Output of a DFT surrogate for possibly hypothetical materials (not first-principles results):

## Sn2AgFe (space group Pmc2_1, #26)
ML-r2SCAN meta-GGA results
bulk modulus: 73 GPa

## Hf9Al2Si15Ni6 (space group R3m, #160)
ML-r2SCAN meta-GGA results
bulk modulus: 154 GPa

## AlScB4 (space group P6/mmm, #191)
ML-r2SCAN+rVV10 results
bulk modulus: 197 GPa

## Mn2Ti4O (space group Fd-3m, #227)
ML-r2SCAN meta-GGA results
bulk modulus: 130 GPa

## Y2TeO6 (space group P4_2/mnm, #136)
ML-r2SCAN meta-GGA results
bulk modulus: 162 GPa

## Bi2LiNaSe4 (space group P2/m, #10)
ML-r2SCAN meta-GGA results
bulk modulus: 39.2 GPa

## Ga3RhTi (space group Cmcm, #63)
ML-r2SCAN meta-GGA results
bulk modulus: 139 GPa

## SiAg3Sb5Mo3S8 (space group P6_3mc, #186)
ML-r2SCAN+rVV10 results
bulk modulus: 67 GPa